Learned estimates of DFT results for possibly hypothetical materials (not simulated directly)

formula  theory  remark  hole barrier from the first layer into the second [eV]
MgS/GaP0.75Sb0.25 on Al0.3125Ga0.6875As(001)  ML-HSE06+SOC  this method failed a lab check  -2.42